Machine-learning estimates, not calculations

Crystal  Symmetry  Case  Theory  Remark  (-4/-3) transition level above the valence band [eV]
α-alumina  R$\bar{3}$c  Cd atom occupying an Al lattice site complexed with an Al vacancy defect  ML-HSE06  shallow levels aren't counted  2.62